# Output of a DFT surrogate for real and hypothetical materials (not calculations)

formula, symmetry, case, method, κ-weighted median phonon relaxation time [ps]
CuMo2O2(P2O7)2, P21/m, at 300 K, ML-r2SCAN+U, 2.7
Mg2FeIn3S8, C2/m, 300 K, ML-r2SCAN, 29